Estimated by a model fitted to DFT

estimated HSE06 run on monoclinic HfO2 (P21/c), Ag on Hf's site next to interstitial F finished: binding energy (positive if they attract) (Ag_Hf(-1) + F_i(0) → Ag_Hf–F_i(-1)) = 1.32 eV
ML-estimated HSE06 run on β-gallia (C2/m, #12), complex formed by a substitutional B impurity at the Ga site and a substitutional P impurity at the Ga site (remark: shallow levels aren't counted) finished: transition level above valence band (+2/0) = 3.64 eV
surrogate r²SCAN run on SiC (F-43m), As migration by the interstitial mechanism, 3C, charge 0 finished: migration barrier = 1.68 eV
ML-HSE06 run on monoclinic ZrO2 (P21/c), Ga on Zr's site next to interstitial O (remark: shallow levels aren't counted) finished: transition level above valence band (0/-1) = 1.46 eV
ML-estimated HSE06 run on cubic scandium(III) oxide, complex formed by a substitutional Ti impurity at the Sc site and a vacant O site (remark: shallow levels aren't counted) finished: transition level above valence band (0/-1) = 4.9 eV
ML-HSE06 run on α-quartz SiO2 (P3221), Hf on Si's site next to Y on Si's site finished: binding energy (positive if they attract) (Fermi level at the conduction band's bottom) = -0.08 eV
surrogate r²SCAN run on BeO (P63mc), I migration by the interstitial mechanism, wurtzite, charge +1 finished: migration barrier = 1.96 eV
estimated HSE06 run on B4 zinc(II) oxide, complex formed by a vacant Zn site and the Cu interstitial (remark: shallow levels aren't counted) finished: transition level above valence band (0/-1) = 1.87 eV
ML-predicted HSE06 run on hafnon (hafnium orthosilicate), oxygen divacancy finished: binding energy (positive if they attract) (v_O(0) + v_O(0) → v_O–v_O(0)) = 0.29 eV
estimated HSE06 run on cubic diamond (carbon), complex formed by substitutional Mg and the Li interstitial finished: binding energy (positive if they attract) (Mg_C(0) + Li_i(+1) → Mg_C–Li_i(+1)) = 2.72 eV
ML-predicted HSE06 run on tungstenite (tungsten disulphide) (P6_3/mmc, #194), complex formed by a substitutional O impurity at the S site and a substitutional Sc impurity at the W site (remark: shallow levels aren't counted) finished: transition level above valence band (-1/-2) = 0.74 eV
surrogate HSE06 run on beta-silicon nitride (P6_3/m, #176), complex formed by a substitutional In impurity at the Si site and a substitutional Zr impurity at the Si site finished: binding energy (positive if they attract) (In_Si(-1) + Zr_Si(-2) → In_Si–Zr_Si(-3)) = -0.84 eV